A fitted model's guesses for real and hypothetical materials (not simulated directly):

CsBaCaH3S [I4mm], (110) surface
functional: ML-r2SCAN+rVV10
E_surf: 0.45 J/m²

amorphous Si70Al18La12 oxynitride with 10% N
functional: ML-hybrid DFT (HSE06)
remark: a learned potential made the glass
predicted bandgap with tail states: 4.93 eV

PtIrKSi2 [No. 119]
functional: ML-DFT (r2SCAN)
bare plasma frequency ωpl: 3.75 eV

non-crystalline As0.24Sb0.25Se0.37O0.14
functional: ML-r2SCAN with HSE06's shift
remark: a learned potential made the glass; this method failed a lab check
predicted E_Tauc: 1.40 eV

CdCaO2 [No. 62], (102) slab
functional: ML-DFT (r2SCAN)
ionization energy: 4.37 eV

AgZr2N [No. 194], (10-12) slab
functional: ML-DFT (r2SCAN)
work function Φ: 3.39 eV

CuAsS2 [No. 148]
functional: ML-r2SCAN+rVV10
average electron effective mass: 0.97 m0

Zr2ZnSrN4 [No. 63], (130) slab
functional: ML-r2SCAN+rVV10
ionization energy: 3.52 eV

amorphous La61Si34Y5 oxynitride with 27% N
functional: ML-DFT (r2SCAN)
remark: a learned potential made the glass
ΔEf: -2.87 eV per atom

Hg6CaO8 [P1]
functional: ML-DFT (r2SCAN)
enthalpy of formation: -0.69 eV per atom

K10GeSb2As2O16 [No. 15]
functional: ML-r2SCAN+rVV10
enthalpy of formation: -1.82 eV per atom

La2TmAlW2N8 [Ima2], (211) surface
functional: ML-DFT (r2SCAN)
remark: 4f levels left out
ionization energy: 4.43 eV